ML-r2SCAN predicts that amorphous ZrO2 with a Sb3Ti metal gate (remark: a learned potential made the glass) has a unrelaxed work of separation of 0.9 J/m².
ML-r2SCAN gives amorphous ZrO2 with a ZnMo metal gate (remark: a learned potential made the glass) a unrelaxed work of separation of 1.2 J/m².
ML-r2SCAN gives amorphous HfO2 with a Nb3La metal gate, with 2 interfacial O atoms per nm² (remark: a learned potential made the glass) a unrelaxed work of separation of 3.1 J/m².
ML-r2SCAN predicts that CuTa on amorphous HfO2 (remark: a learned potential made the glass) has a unrelaxed work of separation of 2.0 J/m².
ML-r2SCAN gives amorphous Al2O3 with a Cu3Nb metal gate (remark: a learned potential made the glass) a unrelaxed work of separation of 1.2 J/m².
ML-r2SCAN gives crystalline Ta3WN4 on amorphous HfO2 with 7 O/nm² between them (remark: a learned potential made the glass) a unrelaxed work of separation of 4.3 J/m².
ML-r2SCAN predicts that amorphous Al2O3 with a crystalline Cu3Ir metal gate (remark: a learned potential made the glass) has a unrelaxed work of separation of 1.2 J/m².
ML-r2SCAN gives Ca3Y on amorphous Al2O3 (remark: a learned potential made the glass) a unrelaxed work of separation of 3.2 J/m².